{"formula": "NaSr₅GeSe₅", "sg": "No. 8", "case": "Sr on the Na site", "xc": "ML-r2SCAN with HSE06 band edges", "remark": "further charges may be stable", "trap level Et − Ev (0/+) [eV]": 2.08}
{"formula": "Sr₆Hg₃GeO₁₁", "sg": "No. 166", "case": "H interstitial defect", "xc": "ML-HSE06 hybrid DFT", "remark": "further charges may be stable", "trap level Et − Ev (0/+) [eV]": 2.69}